Estimates, from a fitted model

Columns: ML-estimated heat of formation [eV/atom]; ML-estimated bulk modulus B [GPa]; ML-estimated room-temperature thermal conductivity [W/(m K)]; ML-estimated modulus of rigidity [GPa]
Te3TiS8 (Ia-3), -0.34, 19.4, 1.21, 13.7
Mn3 Rh2 Si1, -0.49, 152, 10.3, 81
Li3AlSe3 (P21/c), -1.4, 32.2, 2.17, 17.7
Na2SnBr6, -1.3, 13.0, 0.74, 6.0
Cs2 I4 Pb1, -1.3, 9.3, 0.328, 5.3
Au3W, 0.27, 197, 23.8, 53
Cd4 Sn4 Tm3, -0.46, 62, 19.7, 31.8
B4 Ce1 Ni1, -0.61, 185, 13.3, 122
BiS₀.₅₇Se₀.₄₃I, -0.38, 23.6, 0.59, 11.9
Ge1 Rh2 Ti1, -0.8, 208, 6.4, 76
O5 S1 Te1, -1.3, 42.3, 1.87, 24.6
B4Si5N12, -1.1, 183, 33.9, 119
Li1 Mo2 O8 Rb3, -2.2, 26.0, 1.38, 12.3
Dy1 P7 Sm2 Ti3, -1.4, 101, 5.5, 64
Bi4Pt3O12, -1.0, 159, 4.33, 68
Os2 Ta1, -0.16, 342, 16.7, 137
Ge1 Os1, -0.11, 191, 6.1, 71
Ni1 V1, -0.13, 187, 36.9, 83
Al1 Cl6 Ga1, -1.6, 9.7, 1.31, 5.6
Os3N, 0.10, 378, 34.8, 177
BeCsH3, -0.27, 14.9, 3.04, 11.4
GaHg3S4Br, -0.52, 35.7, 0.60, 15.9
Er1 Pt1, -1.2, 123, 29.9, 41.3
Ce1 Cl6 Na1 Rb2 (Fm3̄m, cubic), -2.4, 20.7, 0.83, 9.9
F6 Li3 Y1, -3.7, 63, 2.68, 36.1
CsICl₁.₉₂Ni₀.₀₈, -1.3, 9.1, 0.398, 4.76
Cr2 O6 S1, -1.9, 103, 7.3, 65
Ag2 Bi1 I1 O2, -0.68, 41.8, 0.481, 15.1
Sr2Hf3Sn4, -0.53, 66, 6.3, 34.6
LaSnBr7, -1.4, 16.5, 0.64, 7.7
Cs₂SnBr₀.₉₅Cl₅.₀₅, -1.8, 10.7, 0.64, 5.8
Br3 S4, -0.14, 8.4, 1.16, 4.64